Machine-learning estimates, not calculations

ML-r2SCAN+rVV10 run on K(110) on YVO4(110) (zircon structure) (remark: this method failed a lab check: a work of adhesion's change between two substrates) finished: interfacial work of separation = 0.7 J/m^2
ML-r2SCAN+rVV10 run on TiSi2 (010) [Fddd]/hexagonal Co (10-10) interface finished: interfacial work of separation = 4.3 J/m^2
ML-r2SCAN+rVV10 run on K (110)/Gd2O3 (110) interface (remark: this method failed a lab check: work of separation) finished: interfacial work of separation = 1.3 J/m^2
ML-r2SCAN+rVV10 run on TaO2 (101)/ScAl3 (111) interface finished: interfacial work of separation = 2.3 J/m^2
ML-r2SCAN+rVV10 run on Re (10-11)/Sr2PdO3 (001) interface (remark: this method failed a lab check: work of separation) finished: interfacial work of separation = 1.7 J/m^2
ML-r2SCAN+rVV10 run on Y4C5 (110)/CoPt (001) interface finished: interfacial work of separation = 3.1 J/m^2
ML-r2SCAN+rVV10 run on ZrSi2 (010)/Hf (0001) interface finished: interfacial work of separation = 4.6 J/m^2
ML-r2SCAN+rVV10 run on YAg (110)/RuB2 (100) interface finished: interfacial work of separation = 3.2 J/m^2
ML-r2SCAN+rVV10 run on AgBr (100)/WSe2 (0001) interface finished: interfacial work of separation = 0.4 J/m^2
ML-r2SCAN+rVV10 run on KNiF3 (100)/KMgF3 (100) interface finished: interfacial work of separation = 1.4 J/m^2
ML-r2SCAN+rVV10 run on Ir (100)/BaCu2O2 (001) interface (remark: this method failed a lab check: work of separation) finished: interfacial work of separation = 1.8 J/m^2
ML-r2SCAN+rVV10 run on Mo-terminated Mo3Si (110) (A15 type) covered by Ta (110) (remark: this method has passed no lab check, and failed one on pairs that react) finished: interfacial work of separation = 4.9 J/m^2
ML-r2SCAN+rVV10 run on YGe3 (010)/CaI2 (0001) interface (remark: this method failed a lab check: work of separation) finished: interfacial work of separation = 0.5 J/m^2
ML-r2SCAN+rVV10 run on NiSb (0001)/ErMg (111) interface finished: interfacial work of separation = 3.2 J/m^2
ML-r2SCAN+rVV10 run on HoRh (110)/NbGa3 (101) interface finished: interfacial work of separation = 3 J/m^2
ML-r2SCAN+rVV10 run on KDyS2 (10-14)/BaMgF4 (010) interface finished: interfacial work of separation = 0.7 J/m^2